Machine-learning estimates, not calculations

When F-43m SiC (100) on P42/mnm FeGa3 (001) is calculated with surrogate r²SCAN+rVV10, the ideal work of separation is 4.17 J/m2.

When La(111) on WSi2(001) (molybdenum disilicide structure) is calculated with surrogate r²SCAN+rVV10 (remark: this method has passed no lab check, and failed one on pairs that react), the ideal work of separation is 3.44 J/m2.

When P63/mmc La (0001) on Pm-3m TmMg (110) is calculated with surrogate r²SCAN+rVV10, the ideal work of separation is 1.91 J/m2.

When P-3m1 BaMg2As2 (0001) on Cmc21 K2Se3 (110) is calculated with surrogate r²SCAN+rVV10, the ideal work of separation is 0.44 J/m2.

We ran surrogate r²SCAN+rVV10 on the Be (0001)/YVO4 (100) (zircon structure) interface (remark: this method failed a lab check: a work of adhesion's change between two substrates) and found that its ideal work of separation is 0.7 J/m2.

When P4/mmm MnPd (101) on Pnma Ca2Si (001) is calculated with surrogate r²SCAN+rVV10 (remark: this method failed a lab check: work of separation), the ideal work of separation is 2.22 J/m2.

We ran surrogate r²SCAN+rVV10 on P2/c InNbO4 (010) on P-3m1 Hf2N2S (01-11) and found that its ideal work of separation is 1.3 J/m2.

When Pmmn Cu3Al (100) on C2/m Nb2Se (100) is calculated with surrogate r²SCAN+rVV10, the ideal work of separation is 2.14 J/m2.

We ran surrogate r²SCAN+rVV10 on P63/mmc Zr (0001) on I-4 Cu2ZnSnSe4 (100) (remark: this method failed a lab check: work of separation) and found that its ideal work of separation is 3.05 J/m2.

When P-6m2 NbN (10-11) on F-43m GaP (110) is calculated with surrogate r²SCAN+rVV10 (remark: this method failed a lab check: work of separation), the ideal work of separation is 2.33 J/m2.

When P4/nmm CuMnAs (001) on C2/m Pt3Si (10-1) is calculated with surrogate r²SCAN+rVV10, the ideal work of separation is 3.25 J/m2.

When Fm-3m ScS (100) on Fm-3m LiF (100) is calculated with surrogate r²SCAN+rVV10 (remark: this method failed a lab check: work of separation), the ideal work of separation is 0.33 J/m2.

We ran surrogate r²SCAN+rVV10 on Fd-3m ZnRh2O4 (100) on P63mc InN (11-20) and found that its ideal work of separation is 2.67 J/m2.

When Immm V3B4 (001) on P212121 As2O5 (100) is calculated with surrogate r²SCAN+rVV10 (remark: this method failed a lab check: work of separation), the ideal work of separation is 3.77 J/m2.

When Pm-3m LaAlO3 (110) on Pa-3 ZnSe2 (110) is calculated with surrogate r²SCAN+rVV10, the ideal work of separation is 0.75 J/m2.

We ran surrogate r²SCAN+rVV10 on Fd-3m TiW (110) [bcc (110)] on I-4 Ti3Ge (110) and found that its ideal work of separation is 3.82 J/m2.

We ran surrogate r²SCAN+rVV10 on I41md TaAs (001) on P42/mnm ZnF2 (100) (remark: this method failed a lab check: work of separation) and found that its ideal work of separation is 2.67 J/m2.

We ran surrogate r²SCAN+rVV10 on Pm-3m LaB6 (111) on Immm V3B4 (001) and found that its ideal work of separation is 3.01 J/m2.

We ran surrogate r²SCAN+rVV10 on P63/mcm Ti5Si3 (10-10) on P63/mmc Pt2B (0001) and found that its ideal work of separation is 4.76 J/m2.

When Pnma Pd3B(001) on F-43m ZnS(110) is calculated with surrogate r²SCAN+rVV10 (remark: this method failed a lab check: work of separation), the ideal work of separation is 1.3 J/m2.

When Pnma YFeO3 (110) on R-3c RhF3 (01-12) is calculated with surrogate r²SCAN+rVV10, the ideal work of separation is 2.06 J/m2.

We ran surrogate r²SCAN+rVV10 on Fm-3m Pt(111) on Pm-3m ThRh3(111) and found that its ideal work of separation is 4 J/m2.

When R-3m TlSbTe2 (01-12) on Fd-3m Ge (111) is calculated with surrogate r²SCAN+rVV10, the ideal work of separation is 1.07 J/m2.

When P6/mmm SrAg5(0001) on P-3m1 MgBr2(0001) is calculated with surrogate r²SCAN+rVV10 (remark: this method failed a lab check: work of separation), the ideal work of separation is 0.31 J/m2.